Surrogate-model predictions

We ran estimated HSE06 on Si occupying one Al site and a single Cu interstitial side by side in θ-Al2O3 and found that its neutral binding energy is 2.24 eV.
We ran ML-HSE06 on one Cu atom in place of a host Zr atom as a nearest neighbour of substitutional Ca on the Zr site in monoclinic ZrO2 (P21/c) and found that its binding energy for Ca_Zr(-2) + Cu_Zr(-1) → Ca_Zr–Cu_Zr(-3) is 0.28 eV.
When the nearest-neighbour pair of F occupying one O site and the Sr-on-Ge substitution in quartz-type GeO2 is calculated with estimated HSE06, the energy lowering upon pairing, F_O(+1) + Sr_Ge(-2) → F_O–Sr_Ge(-1) is 3.08 eV.
We ran estimated HSE06 on a vacancy of N next to interstitial Mn in beta-Si3N4 and found that its binding energy of the complex formed via v_N(-2) + Mn_i(-1) → v_N–Mn_i(-3) is 2.34 eV.
When a Li_Ga substitution next to a cobalt atom at an interstitial site in β-Ga2O3 is calculated with ML-estimated HSE06, the energy gain upon Li_Ga(0) + Co_i(+2) → Li_Ga–Co_i(+2) is 1.38 eV.
When N at a Ge site next to substitutional P on the Ge sublattice in Ge-I is calculated with surrogate HSE06, the stabilization energy of the pair in N_Ge(-1) + P_Ge(+1) → N_Ge–P_Ge(0) is 1.1 eV.
When the Li_i-Ni_i complex in cuprite Cu2O is calculated with estimated HSE06, the binding energy at E_F = the valence band's top is -0.61 eV.
We ran ML-predicted HSE06 on a complex of Be at a site normally held by Ga and Ga at an interstitial site at nearest-neighbour separation in wurtzite GaN and found that its binding energy for Be_Ga(-1) + Ga_i(+3) → Be_Ga–Ga_i(+2) is 4.18 eV.
When an antimony atom occupying a boron site beside carbon at a nitrogen site in h-BN (P63/mmc) is calculated with ML-predicted HSE06, the fixed-charge binding energy for C_N(-1) + Sb_B(+1) → C_N–Sb_B(0) is 2.41 eV.
When the C-on-Si substitution as a nearest neighbour of the Mn interstitial in diamond cubic Si (Fd-3m) is calculated with estimated HSE06, the binding energy (positive if they attract) (Fermi level at the valence band's top) is -0.09 eV.
We ran ML-HSE06 on a C_Ti substitution paired with a W atom occupying a Ti site in anatase TiO2 (I41/amd) and found that its binding energy of the pair in charge state +1 is 0.3 eV.
When a beryllium interstitial beside an aluminum interstitial in wurtzite AlN is calculated with ML-predicted HSE06, the energy released by the reaction Al_i(+2) + Be_i(0) → Al_i–Be_i(+2) is 1.22 eV.
When a single Sr atom replacing Hf paired with Ti on the Zr sublattice at nearest-neighbour distance in HfZrO4 (Pc) (an ordered alloy) is calculated with estimated HSE06, the reaction energy gain for Sr_Hf(0) + Ti_Zr(0) → Sr_Hf–Ti_Zr(0) is 0.61 eV.
When a nearest-neighbor pair of a H_i interstitial and a Cr atom at an interstitial site in zinc-blende CdTe is calculated with surrogate HSE06, the Fermi-level-dependent binding energy at the valence band's top is -0.4 eV.
When chlorine in place of one oxygen atom beside cadmium at a lanthanum site in hexagonal La2O3 is calculated with ML-predicted HSE06, the binding energy (Fermi level at the conduction band's bottom) is 0.84 eV.
When a magnesium atom occupying a silicon site beside fluorine replacing a carbon atom in 4H-SiC (P63mc) is calculated with surrogate HSE06, the complex binding energy, F_C(+1) + Mg_Si(-1) → F_C–Mg_Si(0) is 3.57 eV.
We ran surrogate HSE06 on strontium at a beryllium site next to a vacancy on the oxygen site in wurtzite BeO and found that its neutral complex dissociation energy is 2.48 eV.
We ran estimated HSE06 on substitutional N on the Se site with the Cu_i defect as its nearest neighbour in 2H-WSe2 and found that its binding energy (positive if they attract) (N_Se(-1) + Cu_i(+1) → N_Se–Cu_i(0)) is 0.89 eV.
We ran ML-estimated HSE06 on a nearest-neighbor pair of interstitial Cl and an As_F substitution in fluorite CaF2 and found that its binding energy in the neutral charge state is 1.77 eV.
When a complex of the As_In substitutional defect and substitutional C on the P site at nearest-neighbour separation in zinc-blende InP is calculated with surrogate HSE06, the energy gain upon As_In(0) + C_P(-1) → As_In–C_P(-1) is 0.28 eV.
We ran ML-estimated HSE06 on the B_Si-Se_Ge pair in SiGe, ordered as zinc blende (the real alloy is random) and found that its energy released by the reaction B_Si(-1) + Se_Ge(+1) → B_Si–Se_Ge(0) is 0.53 eV.
We ran ML-predicted HSE06 on the Hf_La-In_Al pair in rhombohedral LaAlO3 and found that its complex binding energy for total charge +2 is 0.15 eV.
When the nearest-neighbour configuration of the I-on-O substitution and Sc at a site normally held by Hf in monoclinic HfO2 (P21/c) is calculated with estimated HSE06, the charge-conserving binding energy for I_O(-1) + Sc_Hf(-1) → I_O–Sc_Hf(-2) is 0.45 eV.
We ran ML-HSE06 on a single Li interstitial and the C_Si substitutional defect side by side in low quartz (SiO2) and found that its binding energy for C_Si(0) + Li_i(0) → C_Si–Li_i(0) is 1.89 eV.